Surrogate-model predictions

{"formula": "A15 W(110)/WC(10-10) stack", "xc": "ML-estimated r²SCAN+rVV10", "work of separation [J/m2]": 5.56}
{"formula": "R-3c LaAlO3(01-12) on I-42m Cu2WS4(001)", "xc": "ML-estimated r²SCAN+rVV10", "work of separation [J/m2]": 0.35}
{"formula": "I4/mmm HfH2(112) on P21/m Ta2Se3(10-1)", "xc": "ML-estimated r²SCAN+rVV10", "work of separation [J/m2]": 1.3}
{"formula": "PtS2(0001)/Cd2GeAs4(100) stack", "xc": "ML-estimated r²SCAN+rVV10", "work of separation [J/m2]": 0.45}